Compound  Functional  Interface energy [J/m²]
Lu5Si3 on AlAs(001)  ML-r2SCAN meta-GGA  -0.05
LaPt2–O-terminated diamond(110) interface  ML-r2SCAN meta-GGA  0.26
YB12–AlGaAs2(110) interface  ML-r2SCAN meta-GGA  1.66
Zr3In–AlSb(001) interface  ML-r2SCAN meta-GGA  0.23
CoGa–diamond(001) interface  ML-r2SCAN meta-GGA  3.80
Au–BAs(110) interface  ML-r2SCAN meta-GGA  1.27
CaPb3–GaAs(001) interface  ML-r2SCAN meta-GGA  -0.01
FeCo2Si–GaN(000-1) interface  ML-r2SCAN meta-GGA  2.82
ZrGa–InAs(110) interface  ML-r2SCAN meta-GGA  0.00
LuSi–CdSe(10-10) interface  ML-r2SCAN meta-GGA  -0.85
YC2 on H-terminated diamond(001)  ML-r2SCAN meta-GGA  1.38
YSb–GaN(000-1) interface  ML-r2SCAN meta-GGA  0.82
YSe–H-terminated diamond(110) interface  ML-r2SCAN meta-GGA  -0.53
VPd2–4H-SiC(000-1) interface  ML-r2SCAN meta-GGA  1.07
ReO3–AlGaSb2(001) interface  ML-r2SCAN meta-GGA  -3.01
Yb3Si5 on CdZnTe2(001)  ML-r2SCAN meta-GGA  0.08